Rough figures, taken from calculations and perturbed at random

approximate HSE06 gives germanium replacing silicon neighboring vanadium replacing silicon in 4H-carborundum a (+/0) CTL above the VBM of 1.08 eV.
approximate r²SCAN predicts that migration of the lithium interstitial in zinc-blende boron monoarsenide (1+ charge state) has a barrier to long-range migration in three dimensions of 0.98 eV.
approximate HSE06 gives the Mg_Hf–Ti_Hf center in ferroelectric orthorhombic hafnium dioxide a pairing energy for (Mg_Hf-Ti_Hf) (q = -3) from Mg_Hf (q = -2) + Ti_Hf (q = -1) (> 0 is attractive) of -0.48 eV.
approximate HSE06 gives the F_S–V_Mo center in 2H-molybdenum(IV) sulfide in P6_3/mmc a pairing energy for Fermi energy at the valence band edge (> 0 is attractive) of 2.32 eV.
approximate HSE06 predicts that the Ga_Si–P_Si center in zinc-blende Si0.5Ge0.5 (an ordered alloy) (remark: Ga_Si–P_Si(0) can rearrange into a lower defect; P_Si(+1) can rearrange into a lower defect) has a pairing energy for Fermi energy at the conduction band edge (> 0 is attractive) of 0.23 eV.
approximate HSE06 gives the Te_Si–H_i center in elemental silicon (Si) a pairing energy for neutral defects (> 0 is attractive) of 2.23 eV.
approximate r²SCAN gives Mn migration by the vacancy mechanism in TaC in Fm-3m (rock-salt, on Ta's site, paired with a vacancy of Ta) (remark: The lowest form has the vacancy as far from the guest as the definition allows, so they may repel, and be kept together only by the definition) a barrier to long-range migration in three dimensions of 4.73 eV.
approximate r²SCAN gives migration of the tin interstitial in zinc(II) selenide (ZnSe) (neutral charge state) a barrier to long-range migration in three dimensions of 0.1 eV.
approximate HSE06 predicts that N on O's site next to a vacancy of O in HfZrO4 in Pc (an ordered alloy) (remark: a level of N_O–v_O may be missing) has a pairing energy for (N_O-V_O) (q = 0) from N_O (q = -1) + V_O (q = +1) (> 0 is attractive) of 0.15 eV.
approximate r²SCAN predicts that migration of the gold interstitial in diamond-cubic carbon (1- charge state) has a barrier to long-range migration in three dimensions of 7.4 eV.
approximate HSE06 predicts that the B_Si–C_O center in low quartz (silicon dioxide) has a (+/0) CTL below the CBM of 4.2 eV.
approximate HSE06 gives the W_In–H_i center in bixbyite indium sesquioxide a (4+/3+) CTL above the VBM of 2.33 eV.
approximate HSE06 predicts that the N_O–N_O center in indium gallium zinc oxide (InGaZnO4) in P2/m (an ordered alloy) has a (+/−) CTL above the VBM of 2.27 eV.
approximate HSE06 predicts that the V_O–H_i center in disilicon dinitride oxide (Si2N2O) in Cmc2_1 (remark: the atom fills the vacancy) has a pairing energy for Fermi energy at mid-gap (> 0 is attractive) of 1.17 eV.
approximate r²SCAN gives migration of the boron interstitial in gallium(III) nitride (GaN) (1+ charge state) a migration energy for two-dimensional diffusion in the (0 0 1) plane of 1.86 eV.
approximate HSE06 gives F on O's site next to a vacancy of Si in ZrSiO4 in I41/amd (remark: F_O–v_Si can rearrange into a lower defect; v_Si(0) can rearrange into a lower defect; the host may rearrange around v_Si(0); v_Si can rearrange into a lower defect) a pairing energy for neutral defects (> 0 is attractive) of 6.15 eV.
approximate HSE06 predicts that migration of the hafnium interstitial in rutile germanium oxide (4+ charge state) (remark: In r2SCAN a form with the displaced host atom further from the guest, or the host further rearranged, lies up to 0.7 eV below the lowest compact form) has a migration energy along [0 0 1] of 2.57 eV.
approximate HSE06 gives the C_Al–La_Al center in α-aluminium oxide (remark: C_Al–La_Al(-3) has rearranged away from the named sites) a (2−/3−) CTL above the VBM of 6.32 eV.
approximate r²SCAN predicts that Mn migration by the interstitial mechanism in WS2 in P63/mmc (bulk 2H, charge +2, unpaired electrons: 5) has a migration energy for two-dimensional diffusion in the (0 0 1) plane of 1.01 eV.
approximate r²SCAN predicts that vacancy-assisted diffusion of substitutional magnesium on aluminum sites in aluminium (Al) has a barrier to long-range migration in three dimensions of 1.01 eV.
approximate HSE06 gives the Ag_Zn–S_O center in zinc(II) oxide (ZnO) a (0/−) CTL above the VBM of 1.8 eV.
approximate HSE06 predicts that the Y_Sn–H_i center in tetragonal stannous oxide (remark: at or just beyond a band edge in HSE06) has a (2+/0) CTL above the VBM of -0.46 eV.
approximate HSE06 predicts that the V_Ge–Li_i center in germanium (Ge) (remark: the atom fills the vacancy) has a pairing energy for (V_Ge-Li_i) (q = -3) from V_Ge (q = -4) + Li_i (q = +1) (> 0 is attractive) of 1.11 eV.
approximate HSE06 predicts that the point defect V_B in h-boron nitride in P6_3/mmc (remark: v_B(-3) may not be converged; v_B can rearrange into a lower defect) has a (2−/3−) CTL below the CBM of 0.67 eV.